Learned estimates of DFT results for known or invented materials.

crystal, symmetry, system, functional, remark, result
MnCsYF6, "P-31c, no. 163", -, ML-r2SCAN+U+rVV10, -, E_f -3.59 eV/atom
HgZn3Se4, I-42m, -, ML-r2SCAN+rVV10, -, E_f -0.67 eV/atom
cubic CoO(100) on rhombohedral RbLaS2(10-11), -, -, ML-r2SCAN+rVV10, this method failed a lab check, separation work 0.46 J m-2
Ag2BaSiS4, "I-42m, no. 121", -, ML-r2SCAN, -, optical dielectric constant calculated with r2SCAN 5.69
P4132 Mo3Al2C(110) on F-43m YPtSb(110), -, -, ML-r2SCAN+rVV10 with HSE06 band edges, this method failed a lab check, n-type Schottky barrier height 0.71 eV
orthorhombic PbCl2(001)/orthorhombic MgSiN2(100) stack, -, -, ML-r2SCAN+rVV10 with HSE06 band edges, -, valence band lineup (PbCl2 measured from MgSiN2) -1.14 eV
Mo7Ta2Tb3C10, "P4/mmm, no. 123", -, ML-PBEsol, -, incompressibility 252 GPa
AgCd2TlO4, I-42m, -, ML-HSE06, -, estimated band-gap energy 0.10 eV
HgK2Cs2Sb2, "R-3m, no. 166", -, ML-HSE06, -, estimated band-gap energy 1.41 eV
Cs4Hf3O7(O2), P-1, "neutral O vacancy, O-rich", ML-r2SCAN, -, formation enthalpy 1.81 eV
amorphous SiO2/HfO2 gate stack with 75% La–25% Lu oxide dipole layer, -, -, ML-r2SCAN, a learned potential made the glass; this method failed a lab check; the HfO2 is largely crystalline, threshold-voltage change (ΔV_TH) -0.544 V
La0.5Bi0.5ScO3/BiErO3 on a (001) La0.5Y0.5ScO3 substrate, -, -, an ML model of a dielectric-dependent hybrid with spin–orbit coupling, this method failed a lab check, valence band lineup (La0.5Bi0.5ScO3 measured from BiErO3) -0.37 eV
CoSi3P3, "Cm, no. 8", -, ML-r2SCAN and r2SCAN+rVV10, -, ε_inf 15.8
CuCaSeF, "P4/nmm, no. 129", "calcium-site lanthanum (La_{Ca}), growth conditions most conducive to defect formation", ML-r2SCAN with HSE06 band edges, further charges may be stable, formation energy (E_F = E_g/2) 0.98 eV
LaScO3/BaZr0.5Sn0.5O3 on a (001) PbHfO3 substrate, -, -, an ML model of a dielectric-dependent hybrid with spin–orbit coupling, this method failed a lab check, conduction band lineup (BaZr0.5Sn0.5O3 measured from LaScO3) 0.10 eV
Au2Ru2AlEu, "Fm-3m, no. 225", -, "ML-r2SCAN, from the Fermi surface", -, average plasma frequency 3.40 eV